These calculated values have been blurred a little, so none is exact.

According to approximate r2SCAN with HSE06 band edges, the Schottky barrier height for holes for ZrN deposited on α-Ga2O3(0001) (remark: this method failed its lab check) equals about 3.56 eV.
According to approximate r2SCAN with HSE06 band edges, the Schottky barrier height for holes for IrSi deposited on Si(001), with segregated Zr (remark: this method failed its lab check) equals about 0.7 eV.
If you need the Schottky barrier height for holes for AuGa2 deposited on ZnTe(110) (remark: this method failed a lab check: a barrier's change between two contacts on one III–V crystal; this method failed a lab check: a barrier's change between two nitrides or other such compounds on Si or Ge), approximate r2SCAN with HSE06 band edges gives 1.01 eV.
At the approximate r2SCAN with hybrid band edges level, the valence-edge offset (barrier for holes from AlGaAs2 into La1O1.29N0.14) for the a-LaO1.29N0.14–AlGaAs2 interface (remark: a learned potential made the glass; this method failed its lab check) is 1.27 eV.
The approximate r2SCAN+rVV10 with HSE06 band edges Schottky barrier height for holes for monolayer MoSi2N4 supported on Cu(111) (remark: this method failed a lab check: a barrier's change between two contacts, against spectra) is about 1.58 eV.
The approximate r2SCAN+rVV10 with HSE06 band edges data give the Schottky barrier height for holes for a C2/c Pd5B2(100)/I-42d AgInSe2(101) stack (remark: this method failed a lab check: a barrier's change between two metals on one substrate) as about 1.23 eV.
The predicted Schottky barrier height for holes for Ca deposited on Ge(111), using approximate r2SCAN with HSE06 band edges, is about 0.25 eV.
Going by approximate r2SCAN+rVV10 with HSE06 band edges, the Schottky barrier height for holes for an I4/m Ti5Te4(110)/R-3c Ga2O3(01-12) stack (remark: this method failed a lab check: a barrier's change between two metals on one substrate) should be about 4.8 eV.
The short answer is that the approximate r2SCAN with HSE06 band edges Schottky barrier height for holes for TiFe2Ga on GaN(000-1) (remark: this method failed its lab check) is 2.7 eV.
For Fm-3m TaN(100) on Fdd2 Ba3P4(100) (remark: this method failed a lab check: a barrier's change between two metals on one substrate), we find the approximate r2SCAN+rVV10 with HSE06 band edges Schottky barrier height for holes to be about 0.1 eV.
Within the approximate r2SCAN with HSE06 band edges approximation, the Schottky barrier height for holes for Bi3Ir/a-SiO2 (remark: a learned potential made the glass; doubtful) takes the value about 4.95 eV.
Approximate r2SCAN+rVV10 with HSE06 band edges predicts the Schottky barrier height for holes for an Im-3m W(100)/Pmn21 Cu2ZnSiS4(110) stack (remark: this method failed a lab check: a barrier's change between two metals on one substrate) to be about 1.53 eV.
Checked the approximate r2SCAN+rVV10 with HSE06 band edges Schottky barrier height for holes for monolayer MoSSe (S side down) supported on RhTe2 (remark: this method failed a lab check: a barrier's change between two contacts, against spectra) and got 1.22 eV.
Approximate r2SCAN with HSE06 band edges predicts the Schottky barrier height for holes for LaRu2 on 3C-SiC(110) (remark: this method failed its lab check) to be about 1.67 eV.
